Output of a DFT surrogate for real and hypothetical materials (not calculations).

With ML-r2SCAN+U, we obtain for monoclinic SrMn(PO4)Br2 (space group P21/c) (temperature: 300 K) an isotopically pure lattice thermal conductivity of 0.86 W/(m K).
Calculations on monoclinic MgFeO2 (space group P21/c) (temperature: 300 K) with ML-r2SCAN+U yield an isotopically pure lattice thermal conductivity of 13.1 W/(m K).
Calculations on orthorhombic Sr2CaAlO4Br (space group Fmmm) with ML-r2SCAN yield a mean lattice thermal conductivity with one isotope of each element at 300 K by the Boltzmann equation in r2SCAN of 1.94 W/(m K).
Calculations on monoclinic Cs2SiTeS2 (space group C2/m) with ML-r2SCAN yield a mean lattice thermal conductivity with one isotope of each element at 300 K by the Boltzmann equation in r2SCAN of 0.40 W/(m K).
Calculations on rhombohedral Sr2Cr3Cu3AuO15 (space group R-3) (temperature: 300 K) with ML-r2SCAN+U yield an isotopically pure lattice thermal conductivity of 1.34 W/(m K).
With ML-r2SCAN+rVV10, we obtain for C2H6N4O4AsK (space group Fdd2) (at 300 K) an isotopically pure lattice thermal conductivity of 1.15 W/(m K).
Calculations on cubic CsCeHgTe3 (space group P213) with ML-r2SCAN+rVV10 yield a mean lattice thermal conductivity with one isotope of each element at 300 K by the Boltzmann equation in r2SCAN of 0.40 W/(m K).
With ML-r2SCAN, we obtain for La3NiInS7 (space group P63) (at 300 K) an isotopically pure lattice thermal conductivity of 1.29 W/(m K).
With ML-r2SCAN+rVV10, we obtain for CaAl5In2Te10As (space group Cm) a mean lattice thermal conductivity with one isotope of each element at 300 K by the Boltzmann equation in r2SCAN of 1.22 W/(m K).
Calculations on tetragonal NiNb2N4 (space group P4122) (temperature: 300) with ML-r2SCAN yield a mean lattice thermal conductivity with one isotope of each element at 300 K by the Boltzmann equation in r2SCAN of 9.5 W/(m K).
Calculations on orthorhombic Ca4SiTe2 (space group Pnma) (temperature: 300 K) with ML-r2SCAN+rVV10 yield an isotopically pure lattice thermal conductivity of 1.49 W/(m K).
With ML-r2SCAN, we obtain for Na2Sr2CaSnO6 (space group Fddd) (at 300 K) an isotopically pure lattice thermal conductivity of 4.3 W/(m K).
With ML-r2SCAN+rVV10, we obtain for NaYZrSeS3 (space group P1) a mean lattice thermal conductivity with one isotope of each element at 300 K by the Boltzmann equation in r2SCAN of 2.31 W/(m K).
Calculations on trigonal AgPt2S3 (space group P-3m1) (temperature: 300 K) with ML-r2SCAN yield an isotopically pure lattice thermal conductivity of 2.30 W/(m K).
Calculations on monoclinic ZrRu2O7 (space group P21) (temperature: 300 K) with ML-r2SCAN yield an isotopically pure lattice thermal conductivity of 7.6 W/(m K).
With ML-r2SCAN, we obtain for stannite Cu2MnGeSe4 (temperature: 300) a mean lattice thermal conductivity with one isotope of each element at 300 K by the Boltzmann equation in r2SCAN of 4.9 W/(m K).
Calculations on tetragonal CuBe2InS4 (space group I-4) (temperature: 300) with ML-r2SCAN yield a mean lattice thermal conductivity with one isotope of each element at 300 K by the Boltzmann equation in r2SCAN of 11.7 W/(m K).
With ML-r2SCAN, we obtain for rhombohedral KLuMg6S8 (space group R-3m) (temperature: 300) a mean lattice thermal conductivity with one isotope of each element at 300 K by the Boltzmann equation in r2SCAN of 10.2 W/(m K).
With ML-r2SCAN, we obtain for tetragonal RhPS4 (space group I41md) (temperature: 300) a mean lattice thermal conductivity with one isotope of each element at 300 K by the Boltzmann equation in r2SCAN of 8.3 W/(m K).
Calculations on monoclinic TaBe3AlCoOs (space group P21) (temperature: 300) with ML-r2SCAN yield a mean lattice thermal conductivity with one isotope of each element at 300 K by the Boltzmann equation in r2SCAN of 16.5 W/(m K).
With ML-r2SCAN, we obtain for monoclinic Ba3Sc4Cd3P8 (space group Cc) a mean lattice thermal conductivity with one isotope of each element at 300 K by the Boltzmann equation in r2SCAN of 1.66 W/(m K).
With ML-r2SCAN, we obtain for tetragonal HgBeSn2P4 (space group I-4) (temperature: 300 K) an isotopically pure lattice thermal conductivity of 8.7 W/(m K).
Calculations on trigonal MgSnTeO6 (space group P-31c) with ML-r2SCAN yield a mean lattice thermal conductivity with one isotope of each element at 300 K by the Boltzmann equation in r2SCAN of 9.4 W/(m K).
Calculations on monoclinic RbBiW2O8 (space group C2/c) (temperature: 300 K) with ML-r2SCAN yield an isotopically pure lattice thermal conductivity of 1.44 W/(m K).
Calculations on Y2Mn2Ga2Ni2O11 (space group P1) with ML-r2SCAN yield a mean lattice thermal conductivity with one isotope of each element at 300 K by the Boltzmann equation in r2SCAN of 5.1 W/(m K).
Calculations on ScZn2AlTe4 (space group I-42m) (temperature: 300) with ML-r2SCAN yield a mean lattice thermal conductivity with one isotope of each element at 300 K by the Boltzmann equation in r2SCAN of 3.5 W/(m K).
Calculations on monoclinic Rb3In4AgTe6Se2 (space group C2) (temperature: 300 K) with ML-r2SCAN+rVV10 yield an isotopically pure lattice thermal conductivity of 0.34 W/(m K).
With ML-r2SCAN+rVV10, we obtain for monoclinic Sn2SSe2 (space group Cc) a mean lattice thermal conductivity with one isotope of each element at 300 K by the Boltzmann equation in r2SCAN of 0.58 W/(m K).
With ML-r2SCAN, we obtain for triclinic Sr4AlRuO8 (space group P1) (temperature: 300 K) an isotopically pure lattice thermal conductivity of 3.3 W/(m K).
With ML-r2SCAN+rVV10, we obtain for orthorhombic Ba3TaAs3O (space group Pnma) (temperature: 300 K) an isotopically pure lattice thermal conductivity of 2.10 W/(m K).
With ML-r2SCAN+rVV10, we obtain for monoclinic Ca2RuScO6 (space group P21/c) a mean lattice thermal conductivity with one isotope of each element at 300 K by the Boltzmann equation in r2SCAN of 6.7 W/(m K).
Calculations on monoclinic BaSnS2 (space group P21/c) (temperature: 300 K) with ML-r2SCAN+rVV10 yield an isotopically pure lattice thermal conductivity of 1.32 W/(m K).